Machine-learning estimates, not calculations

cubic yttrium oxide in #206, Cl_O-Zn_Y by surrogate HSE06 → binding energy (positive if they attract) (between neutral defects) 5.6 eV
monoclinic HfO2 in P21/c, N on O's site next to Na on Hf's site by ML-HSE06 → binding energy (positive if they attract) (N_O(+2) + Na_Hf(-3) → N_O–Na_Hf(-1)) 2.31 eV
monoclinic IGZO in #10, Al_Ga-Re_Ga, an ordered alloy by ML-predicted HSE06 → binding energy (positive if they attract) (Fermi level at mid-gap) 0.02 eV
BN in F-43m, Nb on B's site next to P on B's site by surrogate HSE06 → binding energy (positive if they attract) (between neutral defects) 1.69 eV
HfSiO4 in I41/amd, Lu on Si's site next to W on Hf's site by ML-estimated HSE06 → binding energy (positive if they attract) (Lu_Si(-1) + W_Hf(+1) → Lu_Si–W_Hf(0)) 0.84 eV
gallium arsenide, Sn_Ga-Naᵢ by estimated HSE06 → binding energy (positive if they attract) (Sn_Ga(+1) + Na_i(+1) → Sn_Ga–Na_i(+2)) -0.31 eV
zinc oxide, Li_Zn-Ti_Zn by ML-predicted HSE06 → binding energy (positive if they attract) (Li_Zn(-1) + Ti_Zn(+2) → Li_Zn–Ti_Zn(+1)) 1.12 eV
beta-gallium oxide in #12, Ge_Ga-Fᵢ by ML-HSE06 → binding energy (positive if they attract) (Ge_Ga(+1) + F_i(0) → Ge_Ga–F_i(+1)) -0.07 eV